# Estimates from a network trained on simulations for materials that may not exist (not simulated directly)

With ML-r2SCAN+rVV10, we obtain for the (10-10) surface plane of Sr4Zn3F14 (strontium zinc fluoride) (P-62m, hexagonal) an ionisation energy of 7.44 eV.